Compound & Space group & Method & Remark & Estimated smallest direct gap including spin–orbit coupling (SOC) [eV] \\
\hline
monoclinic C4H14N2O11S2U & C2/c, #15 & ML-r2SCAN+rVV10 & - & 2.3 \\
monoclinic Cd2TeS & Cm, #8 & ML-r2SCAN & - & 0.8 \\
monoclinic Rb2YBiS4 & P2/m, #10 & ML-r2SCAN & - & 2.1 \\
Na8Ca7MgTl8F48 & P1 & ML-r2SCAN+rVV10 & - & 3.6 \\
tetragonal Na2SnF6 & P42/mnm, #136 & ML-r2SCAN & - & 6.3 \\
trigonal Fr3La(PO4)2 & P-3m1, #164 & ML-r2SCAN & - & 5.0 \\
trigonal BaYb2Cl6 & P-31m, #162 & ML-r2SCAN+rVV10 & - & 0.5 \\
monoclinic BaY2WO7 & P21/c, #14 & ML-r2SCAN & - & 3.4 \\
monoclinic Eu5YC2I11 & C2/c, #15 & ML-r2SCAN+rVV10 & - & 0.4 \\
monoclinic Ti7Hg4Ge15Te26Se21 & P2, #3 & ML-HSE06 & - & 0.9 \\
triclinic Pr2In2Sn3Cl14 & P-1, #2 & ML-r2SCAN+rVV10 & 4f levels left out & 3.0 \\
monoclinic AuAlSe3 & C2/m, #12 & ML-HSE06 & - & 1.1 \\
tetragonal Na5F4Br & I4/mmm, #139 & ML-r2SCAN+rVV10 & - & 5.6 \\
triclinic CdAl2Te3Se & P1, #1 & ML-r2SCAN+rVV10 & - & 2.0 \\
orthorhombic Tb2S3 & Fddd, #70 & ML-HSE06 & 4f levels left out & 2.4 \\
monoclinic K2Al5Bi2H3O13 & P21/c, #14 & ML-r2SCAN & - & 3.5 \\